## VRh2Pd (P4/mmm)
ML-r2SCAN meta-GGA results
unscreened plasma frequency: 5.1 eV